Predictions of a model fitted to DFT for possibly hypothetical materials (not simulated directly).

formula & space group & system & theory & remark & result \\
\hline
scandium tantalum oxide ScTaO4 & P2/c & at 300 K & ML-DFT-r2SCAN & - & isotopically pure lattice thermal conductivity 9.6 W/(m K) \\
junction between SrxCa1−xSnO3 (x = 0.5) and LaGaxSc1−xO3 (x = 0.25), strained to SrTiO3 (001) & - & - & an ML model of a dielectric-dependent hybrid with spin–orbit coupling & this method failed a lab check & electron barrier from the first layer into the second 2.30 eV \\